At the ML-HSE06 level, CaY2Te4 (space group P2/c) shows an estimated bandgap of 1.43 eV.
According to ML-r2SCAN, SrZnGa2S5 (space group P6_3/m) has a formation enthalpy of -1.18 eV/atom.